Surrogate-model predictions

At the estimated r2SCAN+rVV10 level, Pnma Ir2Si(100) on P63mc ZnS(10-10) (remark: this method failed a lab check: work of separation) shows a work of separation W_sep of 1.75 J/m^2. According to estimated r2SCAN+rVV10, Pt(001) deposited on W₂C(101) (ζ-Fe2N type) (remark: this method has passed no lab check, and failed one on pairs that react) has a work of separation W_sep of 4.91 J/m^2.